Surrogate-model predictions

| Crystal | Space group | Case | Functional | Remark | Result |
|---|---|---|---|---|---|
| orthorhombic NiSi | - | W substituting Ni and migrating via a Ni vacancy | ML-estimated r2SCAN | - | migration energy 2.56 eV |
| InGaZnO4 | P2/m | nearest-neighbour configuration of As substituting for O and Be at a site normally held by Ga, an ordered alloy | ML-predicted HSE06 | shallow levels aren't counted | transition level above valence band (+5/+4) 0.19 eV |